Approximate values: calculated results with some random noise added.

Density functional theory with approximate DFT-r2SCAN puts the barrier to migration along the (0 0 1) plane for Ar interstitial migration in ZnO (neutral) at 0.37 eV.
For diffusion of Al-site In via Al vacancies in corundum Al2O3 (R-3c, -3 charge state), approximate DFT-HSE06 gives the E_mig for 3D diffusion as about 2.45 eV.
The table lists the approximate DFT-r2SCAN migration energy barrier along the [0 0 1] direction for Si migration by the vacancy mechanism in SnO2 (P42/mnm, rutile, on Sn's site, paired with a vacancy of Sn, charge -4) as 2.02 eV.
The predicted E_mig for 3D diffusion for Au migration by the interstitial mechanism in C (Fd-3m, diamond-cubic, charge +1), using approximate DFT-HSE06, is about 4.68 eV.
The entry for Si interstitial migration in rutile GeO2 (P4_2/mnm, +2 charge state) (remark: At the lowest form or the saddle a carrier is only weakly bound, and spreads over much of the supercell) records the approximate DFT-HSE06 migration energy barrier along the [0 0 1] direction as 1.6 eV.
In approximate DFT-r2SCAN, the E_mig for 3D diffusion associated with Mn interstitial migration in diamond-cubic C (Fd-3m, +1 charge state) is about 2.23 eV.
Estimated barrier to migration along the (0 0 1) plane for Zr interstitial migration in wurtzite BeO (P6_3mc, +2 charge state) (remark: If the spin changes on the way, to 2 unpaired electrons, the barrier in r2SCAN could be as low as 1.98 eV) (approximate DFT-r2SCAN): about 2.48 eV.
Method: approximate DFT-r2SCAN; property: migration energy barrier along the [0 0 1] direction; structure: Zn interstitial migration in α-quartz SiO2 (P3_221, neutral); value: about 0.44 eV.
For a system consisting of diffusion of O-site Cl via O vacancies in tetragonal SnO (P4/nmm, +1 charge state), the approximate DFT-r2SCAN barrier to migration along the (0 0 1) plane is about 1.2 eV.
Based on approximate DFT-HSE06, the barrier to migration along the (0 0 1) plane for Zn interstitial migration in hexagonal BN (P6_3/mmc, +2 charge state) is estimated at about 0.03 eV.
Using approximate DFT-HSE06, we find that the migration energy barrier along the [0 1 0] direction for P interstitial migration in θ-Al2O3 (C2/m, +5 charge state) (remark: r2SCAN's barrier changed by +0.41 eV from the smaller supercell to the larger, so it may not be converged in the cell's size; In r2SCAN a form with the displaced host atom further from the guest, or the host further rearranged, lies up to 0.6 eV below the lowest compact form) is about 3.06 eV.
With approximate DFT-HSE06, the E_mig for 3D diffusion for Hf interstitial migration in zinc-blende BN (F-43m, +4 charge state) is 4.45 eV.
Q: What is the approximate DFT-HSE06 E_mig for 3D diffusion for Si migration by the interstitial mechanism in InP (F-43m, zinc-blende, charge +2)? A: about 0.86 eV.
The approximate DFT-HSE06 number for the E_mig for 3D diffusion of diffusion of Y-site Sc via Y vacancies in bixbyite Y2O3 (Ia-3, -3 charge state) is about 3.0 eV.
For diffusion of P-site S via P vacancies in GaP (+2 charge state) (remark: The guest and the vacancy have formal charges of one sign, so they may repel, and be kept together only by the definition), the E_mig for 3D diffusion at the approximate DFT-HSE06 level of theory is about 2.89 eV.
Within approximate DFT-r2SCAN, the E_mig for 3D diffusion for Zn migration by the vacancy mechanism in CdTe (F-43m, zinc-blende, on Cd's site, paired with a vacancy of Cd, charge -2) comes to 1.07 eV.
The predicted E_mig for 3D diffusion for Br migration by the interstitial mechanism in MgO (Fm-3m, rock-salt, charge +1) (remark: The lowest form's or the saddle's largest moves, in the smaller cell and then in HSE06, add up to over 0.8 Å, so HSE06's value is less sure), using approximate DFT-HSE06, is 1.72 eV.
[approximate DFT-r2SCAN] The barrier to migration along the (0 0 1) plane for diffusion of Y-site Be via Y vacancies in rhombohedral YOF (R-3m, -4 charge state) (remark: The guest and the vacancy have formal charges of one sign, so they may repel, and be kept together only by the definition; The lowest form's or the saddle's largest moves, in the smaller cell and then in HSE06, add up to over 0.8 Å, so HSE06's value is less sure) is about 2.68 eV.
